Estimates for ideal, clean interfaces

Within estimated r2SCAN+rVV10, Fddd Sc2S3(001) on P-62m NaO(10-10) is found to have a work of separation per unit area of 1.54 J/m².

Within estimated r2SCAN+rVV10, trigonal IrGe₄(101̄1) with a tetragonal TiH₂(112) overlayer is found to have a work of separation per unit area of 1.73 J/m².

Within estimated r2SCAN+rVV10, orthorhombic HfTe₅(010) with a bcc Mo(110) overlayer is found to have a work of separation per unit area of 1.75 J/m².

orthorhombic IrSi(011) with a bcc K(100) overlayer was studied in estimated r2SCAN+rVV10, where its work of separation per unit area equals 1.37 J/m².

tetragonal ZnCN₂(110) with a hexagonal Cd(101̄0) overlayer was studied in estimated r2SCAN+rVV10 (remark: this method failed a lab check: work of separation), where its work of separation per unit area equals 0.51 J/m².

Within estimated r2SCAN+rVV10, I4/mcm Co2B(101) on I-42d CuInS2(101) (remark: this method failed a lab check: work of separation) is found to have a work of separation per unit area of 1.73 J/m².

rhombohedral PdCoO₂(011̄2) with a cubic NiMnSb(111) overlayer was studied in estimated r2SCAN+rVV10, where its work of separation per unit area equals 2.95 J/m².

hexagonal LaSeF(101̄0) with a rhombohedral CuFeO₂(011̄2) overlayer was studied in estimated r2SCAN+rVV10, where its work of separation per unit area equals 0.77 J/m².

Within estimated r2SCAN+rVV10, tetragonal TaO₂(100) with a hexagonal Cr₂AlC(0001) overlayer is found to have a work of separation per unit area of 2.93 J/m².

Pm-3m YPt3(111) on P63/mmc Ti2AlN(0001) was studied in estimated r2SCAN+rVV10, where its work of separation per unit area equals 5.2 J/m².

VSi₂(0001) (C40 structure) with a Pt(001) overlayer was studied in estimated r2SCAN+rVV10 (remark: this method has passed no lab check, and failed one on pairs that react), where its interface separation energy equals 5.04 J/m².

bct Pa(101) with a β-W(100) overlayer was studied in estimated r2SCAN+rVV10, where its work of separation per unit area equals 4.97 J/m².

Within estimated r2SCAN+rVV10, TaC(001) (rock salt structure) with an Ir(111) overlayer (remark: this method has passed no lab check, and failed one on pairs that react) is found to have an interface separation energy of 3.62 J/m².

I4/mmm Na4OI2(001) on Fd-3m C(111) was studied in estimated r2SCAN+rVV10, where its work of separation per unit area equals 0.38 J/m².

bcc V(100) with a β-Mo₂N(001) overlayer was studied in estimated r2SCAN+rVV10, where its work of separation per unit area equals 6.12 J/m².

Within estimated r2SCAN+rVV10, TaN(110) (rock salt structure) with a CoAl(110) overlayer (remark: this method has passed no lab check, and failed one on pairs that react) is found to have an interface separation energy of 3.65 J/m².

Pm-3m VTc(100) on Pm-3m RuAl(100) was studied in estimated r2SCAN+rVV10, where its work of separation per unit area equals 8.75 J/m².

Within estimated r2SCAN+rVV10, tetragonal BaCu₂O₂(100) with a body-centered tetragonal In(101) overlayer (remark: this method failed a lab check: work of separation) is found to have a work of separation per unit area of 0.97 J/m².

β′-NbRu(101) with a rock-salt PaN(100) overlayer was studied in estimated r2SCAN+rVV10, where its work of separation per unit area equals 3.28 J/m².

Within estimated r2SCAN+rVV10, hexagonal LaSeF(0001) with a tetragonal TaO₂(110) overlayer (remark: this method failed a lab check: work of separation) is found to have a work of separation per unit area of 1.55 J/m².

cubic TiIr₃(111) with a hexagonal Ru(0001) overlayer was studied in estimated r2SCAN+rVV10, where its work of separation per unit area equals 6.2 J/m².

C15 LuIr₂(110) with a cubic PdCu₃(110) overlayer was studied in estimated r2SCAN+rVV10, where its work of separation per unit area equals 4.39 J/m².

cubic Mg₂Ge(110) with a tetragonal ZnF₂(110) overlayer was studied in estimated r2SCAN+rVV10, where its work of separation per unit area equals 1.54 J/m².

Within estimated r2SCAN+rVV10, orthorhombic ScAlO₃(100) with an orthorhombic LaRh(010) overlayer (remark: this method failed a lab check: work of separation) is found to have a work of separation per unit area of 1.35 J/m².

Within estimated r2SCAN+rVV10, tetragonal Ba₂ZnN₂(001) with a cubic Ba₃SnO(100) overlayer (remark: this method failed a lab check: work of separation) is found to have a work of separation per unit area of 0.96 J/m².

L21 Co₂MnGe(111) with a hexagonal WC(101̄0) overlayer was studied in estimated r2SCAN+rVV10, where its work of separation per unit area equals 4.82 J/m².

C-type Tm₂O₃(110) with a tetragonal Sn(101) overlayer was studied in estimated r2SCAN+rVV10 (remark: this method failed a lab check: work of separation), where its work of separation per unit area equals 1.04 J/m².

α-Th(110) with a bcc Cr(100) overlayer was studied in estimated r2SCAN+rVV10, where its work of separation per unit area equals 2.36 J/m².

Within estimated r2SCAN+rVV10, tetragonal Th₂N₂Te(101) with a trigonal CaMg₂Sb₂(0001) overlayer is found to have a work of separation per unit area of 0.94 J/m².

B-terminated Mo₂B(001) (CuAl2 structure) with an Au(111) overlayer was studied in estimated r2SCAN+rVV10 (remark: this method has passed no lab check, and failed one on pairs that react), where its interface separation energy equals 2.79 J/m².

Within estimated r2SCAN+rVV10, monoclinic ZrSe₃(001) with an orthorhombic AlInN₂(100) [wurtzite (11-20)] overlayer is found to have a work of separation per unit area of 0.47 J/m².

Within estimated r2SCAN+rVV10, orthorhombic Fe₃Al₂Si₄(021) with an orthorhombic Nb₃B₄(001) overlayer is found to have a work of separation per unit area of 3.96 J/m².